Values estimated by a neural network for materials that may not exist (not calculations)

| Formula | Space group | Functional | Interband ε2 (3 eV) |
|---|---|---|---|
| Ga3Cu6Ni6Sn2Pd24Rh | P-4m2 | ML-r2SCAN | 11 |
| intermetallic SrAg₂In₁₀ | #69 | ML-r2SCAN | 8 |
| Ca₂Ga₂Sb₂Pd | #11 | ML-r2SCAN | 15 |
| lanthanum titanium silicide (La₃Ti₇Si₄) | #12 | ML-r2SCAN | 14 |